cubic BN, Co on the B site / an ML model of the study of a defect (r²SCAN, against HSE06's band edges) (remark: further charges may be stable) / defect formation energy at mid-gap under the most favorable growth conditions 5.72 eV